Approximate values from a learned model for materials that may not exist (not simulated directly):

YSc2Cu2 intermetallic (space group P-3m1, No. 164) | ML-DFT-r2SCAN | resistivity at 300 K: 69 μΩ cm
PuPt3Al2 intermetallic (space group P2/m, No. 10) | ML-DFT-r2SCAN | plasma frequency: 2.8 eV
AgBeGaSe3 (silver beryllium gallium selenide) (space group Cm, No. 8) | ML-DFT-r2SCAN | mean lattice thermal conductivity with one isotope of each element at 300 K by the Boltzmann equation in r2SCAN: 3.2 W/(m K)
(102)-oriented P3H28C28Se3 surface (space group P42/mmc, No. 131) | ML-r2SCAN+rVV10 | surface energy: 0.1 J/m2
Bi2AgScSe5 (bismuth silver scandium selenide) (space group Cmc21, No. 36) | ML-r2SCAN+rVV10 | estimated band gap: 0.9 eV
Ag4TiS4 (space group I-42m) | ML-DFT-HSE06 | estimated band gap: 2.2 eV
SnGa2In2SrS9 (space group P-1, No. 2) | ML-r2SCAN+rVV10 | hole mass: 1.8 m_e
Al2In3Ga3Sb8 (space group P-1) | ML-DFT-r2SCAN | formation energy: -0.2 eV/atom
Cs2HfW3O12 (cesium hafnium tungsten oxide) (space group C2, No. 5), temperature: 300 | ML-DFT-r2SCAN | mean lattice thermal conductivity with one isotope of each element at 300 K by the Boltzmann equation in r2SCAN: 1.5 W/(m K)
Ti11O14 (titanium oxide) (space group C2/m, No. 12) | ML-PBEsol+U (remark: without LO-TO splitting) | highest zone-center phonon: 618 cm-1
Si4Ir2PtAu (space group P4/mmm, No. 123) | ML-PBEsol + SOC | resistivity at 300 K: 24 μΩ cm
(010)-oriented V3Te2Br2 surface (space group Cmm2, No. 35) | ML-r2SCAN+rVV10 | surface energy: 0.2 J/m2